{"formula": "Se", "sg": "R-3m", "case": "dilute Cu solute", "xc": "ML-r²SCAN+rVV10", "heat of solution ΔH_sol from the pure element [eV]": -0.02}
{"formula": "ZrRhCuSn", "sg": "F-43m", "xc": "ML-r2SCAN", "plasma energy [eV]": 2.36}
{"formula": "cubic sodium bromide (110) on trigonal Ag2BaS2(0001)", "xc": "ML-r²SCAN+rVV10 with HSE06 band edges", "valence band discontinuity ΔE_v (positive if higher in NaBr) [eV]": -1.65}
{"formula": "CuMgV2O6", "sg": "P-1", "xc": "ML-r²SCAN+U", "shear modulus G [GPa]": 42.5}